Output of a DFT surrogate for real and hypothetical materials (not simulated directly):

Task: estimate the ML-DFT (r2SCAN) result for Cu2TiO5 [Cmcm].
Answer: strongest infrared line wavenumber 487 1/cm

Task: estimate the ML-r²SCAN+U and HSE06 result for CeTiO₄ [P2₁/c].
Answer: strongest infrared line wavenumber 274 1/cm

Q: What does ML-DFT (r2SCAN) give for Al₂CuCl₇ [I4₁/a]?
A: The strongest infrared line wavenumber is 508 1/cm.

Q: What does ML-r²SCAN+rVV10 and HSE06 give for MnInAlSe₄ [I-4]?
A: The strongest infrared line wavenumber is 341 1/cm.

Q: What does ML-r²SCAN and HSE06 give for ordered In₀.₀₆₂₅Ga₁.₉₃₇₅O₃ [R3]?
A: The strongest infrared line wavenumber is 429 1/cm.

Q: What does ML-DFT (r2SCAN) give for MgAl₂Se₄ [Cccm]?
A: The strongest infrared line wavenumber is 313 1/cm.

Q: What does ML-DFT (r2SCAN) give for Be4Te3O [P-4m2]?
A: The strongest infrared line wavenumber is 539 1/cm.

Q: What does ML-r²SCAN+U and HSE06 give for AgCdF6 [P-1]?
A: The strongest infrared line wavenumber is 504 1/cm.

Task: estimate the ML-DFT (r2SCAN) result for B₄CF₈ [I-4].
Answer: strongest infrared line wavenumber 1180 1/cm

Task: estimate the ML-r²SCAN and HSE06 result for CuUO4 [P21/c].
Answer: strongest infrared line wavenumber 553 1/cm

Q: What does ML-DFT (r2SCAN) give for HoAl2SeS3Cl [P-1]?
A: The strongest infrared line wavenumber is 394 1/cm.

Task: estimate the ML-DFT (r2SCAN) result for Rb₃La(PO₄)₂ [P-3m1].
Answer: strongest infrared line wavenumber 991 1/cm